These calculated values have been blurred a little, so none is exact

When the complex formed by Al at the Si position and Si on the C site (Al(Si)–Si(C)) in 4H-SiC is calculated with approximate HSE06 hybrid DFT, the binding energy of the complex for Al(Si) (q = -1) + Si(C) (q = 0) -> (Al(Si)–Si(C)) (q = -1) (energy cost of separating the pair) is -0.15 eV.
We ran approximate HSE06 hybrid DFT on the complex formed by Sc at the Hf position and Ta at the Hf position (Sc(Hf)–Ta(Hf)) in baddeleyite-type HfO2 and found that its binding energy of the complex for Sc(Hf) (q = -1) + Ta(Hf) (q = -1) -> (Sc(Hf)–Ta(Hf)) (q = -2) (energy cost of separating the pair) is 0.08 eV.
When the complex formed by Mg at the Ga position and Sn at the Ga position (Mg(Ga)–Sn(Ga)) in wurtzite GaN is calculated with approximate HSE06 hybrid DFT, the binding energy of the complex for neutral pair from neutral constituents (energy cost of separating the pair) is 3.59 eV.
When the complex formed by Ga at the Al position and H at an interstitial site (Ga(Al)–H(i)) in α-Al2O3 is calculated with approximate HSE06 hybrid DFT (remark: Ga_Al–H_i(-3) has rearranged away from the named sites; some electrons of Ga_Al–H_i(-3) may be the host's own; some electrons of Ga_Al(-2) may be the host's own), the binding energy of the complex for n-type limit, EF = Ec (energy cost of separating the pair) is -0.28 eV.